compound; symmetry; case; method; remark; result
face-centered cubic platinum; -; dilute solid solution of tin; ML-DFT-r2SCAN; -; solution energy relative to the elemental solute -1.45 eV
melt-quenched amorphous AlTeSe (atomic ratio Al:Te:Se = 31:48:21); -; -; ML-r2SCAN with HSE06's shift; "a learned potential made the glass; this method failed a lab check"; predicted Tauc-plot optical bandgap 1.27 eV
CaSrO2; Imma; -; ML-r2SCAN+rVV10; -; conduction-band effective mass 0.55 m_0
film of Mg3Zn on a-HfO2; -; -; ML-DFT-r2SCAN; "a learned potential made the glass; this method failed a lab check"; metal gate effective work function 3.27 eV
TiN(001) on SrO-ended SrTiO3(001) (cubic perovskite structure); -; -; ML-r2SCAN+rVV10 with HSE06 band edges; -; Schottky barrier Φn 0.08 eV
amorphous Ca71Mo18B11 oxide; -; -; ML-r2SCAN+rVV10; a learned potential made the glass; formation energy E_f -2.94 eV atom⁻¹
Tm3HfCoO8; P2/c; -; ML-DFT-r2SCAN; -; formation energy -3.38 eV atom⁻¹
Os(0001) deposited on LaOCl(001) (matlockite structure); -; -; ML-r2SCAN+rVV10 with HSE06 band edges; -; Schottky barrier Φn 2.03 eV
hexagonal Mg(10-10)/chalcopyrite ZnSnSb2(110) interface; -; -; ML-r2SCAN+rVV10 with HSE06 band edges; this method failed a lab check; Schottky barrier Φn 0.21 eV
V(110) deposited on AlN(11−20) (wurtzite structure); -; -; ML-r2SCAN+rVV10; this method failed a lab check; work of separation 2.96 J m-2
BaMgTe2W4Se18; P-1, No. 2; tellurium-on-tungsten antisite defect; ML-r2SCAN with HSE06 band edges; further charges may be stable; (1+/0) CTL above the VBM 0.42 eV
CuAu(101) deposited on WSi2(110) (molybdenum disilicide structure); -; -; ML-r2SCAN+rVV10; this method failed a lab check; work of separation 2.81 J m-2